Surrogate-model predictions for possibly hypothetical materials

compound	symmetry	case	functional	remark	result
CaGeN2(110) [I-42d] with a NdCd(100) [Pm-3m] overlayer	-	-	ML-r2SCAN+rVV10 with HSE06 band edges	this method failed a lab check; 4f levels left out	n-type SBH 1.7 eV
ordered Ta0.75Nb0.25IrO4(21-30) surface	P63/mmc	-	ML-r2SCAN	-	IP 5.3 eV
CuAu(101) on CaO(001) (rock salt structure)	-	-	ML-r2SCAN+rVV10 with HSE06 band edges	-	n-type SBH 3.2 eV
amorphous Ta45Al35Si20 oxide	-	-	ML-r2SCAN	a learned potential made the glass	formation energy -3.0 eV per atom
NaPTeO5	P-1	-	ML-r2SCAN	-	ε(0) 12
ZrTe2/1L WSi2N4 junction	-	-	ML-r2SCAN+rVV10	-	unrelaxed interfacial cleavage energy 0.3 J m-2
ordered In0.5Al0.5N	Pmc21	O interstitial	an ML model of the study of a defect (r2SCAN, against HSE06's band edges)	further charges may be stable	defect formation energy at mid-gap under the most favorable growth conditions 3.8 eV
HfZrO4(001) [P-1] [baddeleyite (001)]/SiC(100) [F-43m], coincidence cell 2	-	-	ML-r2SCAN+rVV10 with HSE06 band edges	-	valence-band offset (HfZrO4 minus SiC) -2.4 eV
ordered Cs0.75Na0.25Ge	Cmcm	-	ML-r2SCAN	-	bulk modulus B0 14 GPa
ZrPd2Zn2	C2/m	-	ML-r2SCAN	-	bulk modulus B0 141 GPa
amorphous B0.8Dy0.2O1.5 on Ga2AsSb	-	-	ML-r2SCAN with hybrid band edges	a learned potential made the glass; this method failed a lab check; 4f levels left out	electron injection barrier 3.8 eV
glassy BO1.265N0.156	-	-	ML-r2SCAN with HSE06's shift	a learned potential made the glass; this method failed a lab check	predicted Tauc gap energy ET 6.3 eV
a-ZrO2 covered by crystalline V3MoC4	-	-	ML-r2SCAN	a learned potential made the glass; this method failed a lab check	effective work function of the metal on the dielectric 4.3 eV
Ba3Mg3Ag8	Immm	neutral Ag-site vacancy, Ag-rich	ML-r2SCAN	-	formation energy E_f 0.6 eV
Cd2FeTaO6(111) surface	P21/c	-	ML-r2SCAN	-	IP 6.1 eV
ErGa3 contact to SiGe(001)	-	-	ML-r2SCAN	-	areal energy density of the interface 0.5 J m-2
Co2Ag2F7	R-3m	-	ML-r2SCAN+U	-	predicted band gap 0.0 eV
SrBe2Ag6Ge3	Fmm2	-	ML-HSE06	-	predicted band gap 0.0 eV
Ni2Ir5Sb3	R-3m	-	ML-r2SCAN	-	predicted band gap 0.0 eV
Ru3Au5	C2/m	(311) surface	ML-r2SCAN	-	work function 5.1 eV
LiBeAl2Sb3	P63	native Be interstitial, in the growth that favours it most	ML-r2SCAN+rVV10 with HSE06 band edges	further charges may be stable	energy of defect formation with the Fermi level at the gap centre 2.1 eV
Au (gold)	I41/amd	Sn at infinite dilution	ML-r2SCAN	-	heat of solution with respect to the pure elemental solute 0.1 eV
RbAuTe	Pmma	-	ML-r2SCAN	-	electronic dielectric constant 5.9
Cd2TeSe	I-42d	Fe on Cd's site	ML-HSE06	further charges may be stable	(+1/0) CTL above the VBM 0.2 eV